Machine-learning estimates (not calculations):

formula; method; remark; electron barrier [eV]
Ca5Si3 on top of N-terminated diamond(100); ML-r2SCAN with HSE06 band edges; this method failed a lab check; 3.37